Surrogate-model predictions

I4/mcm Ir3Si(101) on R-3c Cr2O3(01-12) | estimated r2SCAN+rVV10 (remark: this method failed a lab check: work of separation) | work of separation per unit area: 2.13 J m-2
bct protactinium(110) deposited on cubic SrMg(110) | estimated r2SCAN+rVV10 | work of separation per unit area: 1.79 J m-2
hexagonal lanthanum(0001) deposited on orthorhombic BaPdS2(010) | estimated r2SCAN+rVV10 (remark: this method failed a lab check: work of separation) | work of separation per unit area: 1.99 J m-2
Y(0001) on HfSi(210) (FeB structure) | estimated r2SCAN+rVV10 (remark: this method has passed no lab check, and failed one on pairs that react) | interface separation energy: 2.65 J m-2
perovskite Ti3AlN(100) deposited on orthorhombic CaNb2O4(100) | estimated r2SCAN+rVV10 (remark: this method failed a lab check: work of separation) | work of separation per unit area: 1.84 J m-2
cubic nickel monoaluminide (110) deposited on orthorhombic hafnium disilicide (010) | estimated r2SCAN+rVV10 | work of separation per unit area: 3.3 J m-2
cubic titanium carbide (100) deposited on hexagonal vanadium aluminum carbide (0001) | estimated r2SCAN+rVV10 | work of separation per unit area: 4.26 J m-2
cubic germanium(100) deposited on orthorhombic scandium aluminate (100) | estimated r2SCAN+rVV10 | work of separation per unit area: 1.1 J m-2
P-6m2 WC(11-20) on R-3 ZnPdF6(0001) | estimated r2SCAN+rVV10 (remark: this method failed a lab check: work of separation) | work of separation per unit area: 4.79 J m-2
tetragonal silver hexafluorotantalate (001) deposited on cubic potassium hexachloroplatinate (100) | estimated r2SCAN+rVV10 | work of separation per unit area: 0.53 J m-2
bcc potassium(100) deposited on trigonal SrMg2As2(0001) | estimated r2SCAN+rVV10 (remark: this method failed a lab check: work of separation) | work of separation per unit area: 0.35 J m-2
R-3m GeSb2Te4(0001) on P-3m1 BaMg2As2(0001) | estimated r2SCAN+rVV10 | work of separation per unit area: 0.58 J m-2